Compound; Symmetry; Method; RI
Au1 Ge1 S7 Sc3; P6_3, no. 173; ML-r²SCAN; 2.85
B2 Ba2 Hg1 O6; Pbca, no. 61; ML-r2SCAN0, of the electrons alone, at long wavelengths; 1.75
Bi1 Cu3 Fe4 O12; P1, no. 1; ML-r2SCAN+U and PBEsol+U; 3.73
Cu2 F6 Zn1; C2/m, no. 12; ML-r2SCAN+U and HSE06; 1.536
Ga1 K1 Se2; I-42d, no. 122; ML-r2SCANh, of the electrons alone, at long wavelengths; 2.17
Cr1 Nb1 O4; Cmmm, no. 65; ML-PBEsol+U; 2.60
Cd1 Cl2 Nb1 O6 V1 Zn1; Pnma, no. 62; ML-r2SCANh, of the electrons alone, at long wavelengths; 1.93
CsK4InAl4Ge5O20; P-4; ML-HSE06, of the electrons alone, at long wavelengths; 1.566